Calculated results with some random noise added

compound & symmetry & system & functional & remark & result \\
\hline
HfO2 & P21/c & Ni migration by the interstitial mechanism, monoclinic, charge 0 & approximate HSE06 & - & migration barrier (within the (1 0 0) plane) 2.14 eV \\
3C-SiC & F$\bar{4}$3m, no. 216 & F$_{\mathrm{i}}$ migration, 1- charge state & approximate r2SCAN & At the lowest form or the saddle a carrier is only weakly bound, and spreads over much of the supercell; At the highest saddle the closed shell isn't the lowest electronic state & migration barrier (in all three dimensions) 2.84 eV \\
ZnTe & F-43m & Pd migration by the interstitial mechanism, zinc-blende, charge 0 & approximate r2SCAN & - & migration barrier (in all three dimensions) 0.13 eV \\
zincblende AlAs & F$\bar{4}$3m, no. 216 & interstitial vanadium diffusion, 2+ charge state, unpaired electrons: 3 & approximate r2SCAN & - & migration barrier (in all three dimensions) 1.09 eV \\
diamond-cubic Si & Fd$\bar{3}$m, no. 227 & V$_{\mathrm{Si}}$-mediated C$_{\mathrm{Si}}$ diffusion, neutral charge state, unpaired electrons: 2 & approximate r2SCAN & If the spin changes on the way, to 0 unpaired electrons, the barrier in r2SCAN could be as low as 2.46 eV; If the spin changes on the way, to 0 unpaired electrons, the barrier in HSE06 could be as low as 2.37 eV & migration barrier (in all three dimensions) 2.78 eV \\
θ-Al$_{2}$O$_{3}$ & C2/m, no. 12 & Sn$_{\mathrm{i}}$ migration, 4+ charge state & approximate HSE06 & r2SCAN's barrier changed by +0.51 eV from the smaller supercell to the larger, so it may not be converged in the cell's size; In r2SCAN a form with the displaced host atom further from the guest, or the host further rearranged, lies up to 0.4 eV below the lowest compact form; The r2SCAN search in 100 sites also met a path whose top is at only about 1.6 eV & migration barrier (along [0 0 1]) 1.89 eV \\
BN & F-43m & C migration by the vacancy mechanism, zinc-blende, on N's site, paired with a vacancy of N, charge 0 & approximate r2SCAN & - & migration barrier (in all three dimensions) 7.16 eV \\
bixbyite Y$_{2}$O$_{3}$ & Ia$\bar{3}$, no. 206 & V$_{\mathrm{Y}}$-mediated Ca$_{\mathrm{Y}}$ diffusion, 4- charge state & approximate r2SCAN & The guest and the vacancy have formal charges of one sign, so they may repel, and be kept together only by the definition & migration barrier (in all three dimensions) 2.27 eV \\